ML-r²SCAN gives Mg2Pt3ZnSn4 in P-4m2 a resistivity–mean free path product along the best axis of 13 ×10⁻¹⁶ Ω m².
ML-r2SCAN+rVV10 gives Sc₅Si₂P₂ in Cmce a resistivity–mean free path product along the best axis of 22 ×10⁻¹⁶ Ω m².